- AuSn (10-11) deposited on Na2PtO2 (011): ML-r2SCAN+rVV10 (remark: this method failed a lab check) work of separation 0.8 J/m²
- CoTaNi2 (Fm-3m): ML-DFT (PBEsol) bulk modulus 251 GPa
- Y8CuAgTe4Se2 (P2/m): ML-r2SCAN+rVV10 bulk modulus 68 GPa
- Cu2ZrYAs3 (P63/m): ML-r2SCAN meta-GGA predicted band gap 0.0 eV
- largely disordered CrZr on a-HfSiO4, with 4.5 O/nm² at the interface: ML-r2SCAN meta-GGA (remark: a learned potential made the glass) unrelaxed work of separation 2.5 J/m²
- GaAs (gallium arsenide) (P63mc), aluminum replacing arsenic (AlAs): ML-r2SCAN with HSE06 band edges (remark: further charges may be stable) transition level above valence band (0/-1) 0.2 eV
- Zr3Po2O10 (Cmmm): ML-B3LYP static permittivity 70
- P-3m1 Sm2O2Se(01-11) on P-4m2 InGaP2(112) [zincblende (110)]: ML-r2SCAN+rVV10 with HSE06 band edges (remark: 4f levels left out) valence offset (film less substrate) -0.6 eV
- Ni16Ba6Ge7 (Fm-3m): ML-r2SCAN, quasi-harmonic to first order mean linear thermal expansion at 300 K by r2SCAN 16 10⁻⁶/K
- InBiTe2 (P3m1): ML-r2SCAN+rVV10 mean electron mass 0.26 electron masses
- a-Si–Al–B–O–N (20.3 at.% Si, 13.4 at.% Al, 4.6 at.% B, 49.3 at.% O and 12.3 at.% N): ML-r2SCAN+rVV10 (remark: a learned potential made the glass) formation energy -2.5 eV/atom
- Nb2Al6Si3Ni20P (Cmmm): ML-r2SCAN meta-GGA bulk modulus 208 GPa
- a-HfSeS (atomic ratio Hf:Se:S = 54:31:15): ML-r2SCAN meta-GGA (remark: a learned potential made the glass) static dielectric constant 18
- Y2In on AlGaN2(000-1): ML-r2SCAN meta-GGA interface energy -0.1 J/m²
- α-dibismuth trimolybdenum dodecaoxide, magnesium replacing bismuth (MgBi): an ML model of the study of a defect (r2SCAN, against HSE06's band edges) (remark: further charges may be stable) defect's formation energy in mid-gap, under the growth that favours it 1.4 eV
- Ga0.5Al0.5Sb/In0.125Al0.625Ga0.25As0.1875Sb0.8125 interface on a (001) GaSb substrate: ML-HSE06 + spin-orbit coupling (remark: this method failed a lab check) electron barrier from the first layer into the second 0.0 eV